Estimated by a model fitted to DFT

With ML-r²SCAN+rVV10, we obtain for monoclinic NdSe2 (100)/cubic HfO2 (111) a work of interfacial separation of 0.71 J/m^2.
With ML-r²SCAN+rVV10, we obtain for tetragonal TaRu (110)/cubic CoSi (100) a work of interfacial separation of 4.54 J/m^2.
With ML-r²SCAN+rVV10, we obtain for P42/nmc HfO2(100) on F-43m ZnS(100) a work of interfacial separation of 1.18 J/m^2.
With ML-r²SCAN+rVV10, we obtain for Al3Sc(111) on Ta2Si(112) (CuAl2 structure) (remark: this method has passed no lab check, and failed one on pairs that react) a work of separation (WoS) of 3.21 J/m^2.